Rough figures, taken from calculations and perturbed at random

Crystal, Case, Functional, Remark, (5+/4+) CTL above the VBM [eV]
Ga1 N1, phosphorus–cadmium complex (P_N–Cd_Ga), approximate HSE06, Cd_Ga–P_N(+5) can rearrange into a lower defect; Cd_Ga–P_N(+5) may not be converged; Cd_Ga–P_N(+4) can rearrange into a lower defect; Cd_Ga–P_N(+4) may not be converged; Cd_Ga–P_N can rearrange into a lower defect, 0.54